Estimates, from a fitted model

Columns: ML-estimated bandgap [eV]; ML-estimated enthalpy of formation from the elements [eV/atom]; ML-estimated Debye characteristic temperature [K]; ML-estimated thermal conductivity [W m⁻¹ K⁻¹]
Yb2W0.03S0.97O2, 3.6 -3.24 343 4.85
monoclinic Rb0.96Cs0.04TlTe2 (No. 15), 0.8 -0.62 119 0.53
Cs3ZnSn3AsSe10, 1.8 -0.76 148 0.51
Li2BaSiS4, 4.2 -1.64 315 1.95
ZnHg3(SeBr2)2, 2.2 -0.65 124 0.351
Cu2GeSe2.73S0.27, 1.0 -0.30 254 1.18
Ca3.35Lu0.65Bi3, 0.28 -0.99 186 1.16
Cs4CdI6, 4.2 -1.54 95.7 0.368
Cs3.4Rb0.6PbI6, 3.2 -1.42 94.7 0.280
Na2Yb5B3O13, 4.0 -3.24 424 3.76
Cu0.91Mn0.09O, 1.5 -0.89 363 3.80
tetragonal Ba2ZnTe2Ni2O2 (No. 139), 0.78 -1.50 215 3.17
Cs2VCuS4, 1.8 -1.13 183 1.02
Sr2SnTe2S2, 1.3 -1.39 194 0.75
K2Gd4Cu4Te9, 1.0 -1.12 177 0.95
Zn2HoGaTe5, 1.0 -0.79 196 1.19
Sr3DyRu2O9, 0.9 -2.53 405 1.98
Pr3Sc5SiO14, 5.4 -3.81 525 2.23
LaTeF, 1.8 -2.99 265 2.52
TlSbP2Se4.2S1.8, 1.9 -0.29 162 0.61
Ba2In1.3Sb0.7Te5, 1.2 -1.09 158 0.401
Ag2In2SeS3, 1.8 -0.51 196 0.79
Ag2CuO2, 1.0 -0.41 196 2.20
Gd4Ga0.5In0.5SbS9, 2.2 -1.72 264 0.76
Pnma Ca2ZnP2, 1.8 -1.08 402 2.97
Na2Si2Hg3O8, 3.3 -1.84 269 1.67
Ba2.55Ca0.45As5O15, 4.9 -2.11 370 2.85
Cd2C2S3I4, 2.9 -0.19 133 0.83
NdTbSe3, 1.5 -2.13 235 1.17
Ni2BrN, 1.6 -0.22 267 11.1
In0.9Ga0.1As0.2P0.8, 1.3 -0.35 294 9.1
Cs2SnI4.9Cl1.1, 1.5 -1.19 101 0.398